Predictions of a model fitted to DFT for possibly hypothetical materials (not calculations):

P21/c Sr2B2O5(100) on I4/mmm Ca4As2O(001), fit 2 | ML-r2SCAN+rVV10 with HSE06 band edges | valence offset (film less substrate) -3.78 eV
SrCrAgSe3 (P21/m), at 300 K | ML-r2SCAN+rVV10 | isotopically pure lattice thermal conductivity 1.28 W/(m K)
a-Si-Y-O-N (cation ratio Si:Y = 70:30, N/(N+O) = 0.21) | ML-HSE06 hybrid DFT (remark: a learned potential made the glass) | estimated gap with tail states 4.75 eV
CaAl2C2 (I4/mcm) | ML-r2SCAN meta-GGA | shear modulus 97 GPa
Hf4MoS4 (I4/m) | ML-HSE06 hybrid DFT | estimated band gap 0.00 eV
YBaScO4 (Pnma), interstitial H | an ML model of the study of a defect (r2SCAN, against HSE06's band edges) (remark: further charges may be stable) | defect's formation energy in mid-gap, under the growth that favours it 0.75 eV
CuZn(SeO3)2 (C2/c) | ML-HSE06 hybrid DFT | estimated band gap 3.75 eV
solid solution of tantalum in gold at a temperature of 850 K | ML-r2SCAN meta-GGA | free energy of segregation to grain boundaries -0.15 eV